Read every value below as a machine-learned estimate of what the stated method would give, not as a calculation or measurement. Some random noise has been added.

The sequential binding energy (energy with which the preformed neutral cluster holds one further neutral interstitial) for an interstitial Cu atom held at a vacancy whose nearest neighbours include three Ga in diamond-cubic Ge (Fd-3m), according to ML-HSE06, is about 2.7 eV.
When V3Ge (relaxed from COD 1538974) on Si(111) with Sb substituting for Si at the interface (remark: an idealized interface) is treated with ML-r²SCAN, the interfacial segregation energy is 0.2 eV.
Here the neutral complex binding energy for ML MoS2 with Al substituting for Mo sitting right next to an adsorbed Pd atom is given by ML-HSE06 as 1.8 eV.
We report the ML-HSE06 association energy (neutral defects, positive if bound) for As on Sc's site next to Cd on Sc's site in cubic Sc2O3 (Ia-3) as 3.9 eV.
For the 1NN complex of a single Fe atom replacing Te with C substituting for Mo in ML MoTe2, the neutral-pair binding energy expected from ML-HSE06 is about 2.1 eV.
With the ML-r2SCAN+rVV10 functional, the work of separation after relaxation for Sb(0001) bonded to fluorite-structured SrF2(111) with an amount of S equivalent to 2.00 ML in between (remark: this method failed a lab check: a work of adhesion's change between two substrates) works out to 0.5 J/m2.
ML-r²SCAN predicts the relaxed work of separation for an overlayer of Cu(001) on Al-terminated 211 MAX-structured V2AlC(0001) with H at a coverage of 0.19 ML at the buried interface (remark: not checked against measurements) to be 2.79 J/m2.
For the Fe interstitial at the interface between Y and Si(110) (remark: an idealized interface), the interfacial dopant segregation energy expected from ML-r²SCAN is about -2.4 eV.
According to ML-r²SCAN, the impurity-modified work of separation for Sn(100)/Mo-terminated CuAl2-structured Mo2B(001) with 0.25 ML of C between film and substrate (remark: not checked against measurements) equals 2.3 J/m2.
Turning to a fluorine–palladium defect pair (F_O–Pd_i) in beta-Ga2O3, the ML-HSE06 association energy (neutral pair from neutral constituents, isolated defects minus complex) amounts to 0.5 eV.
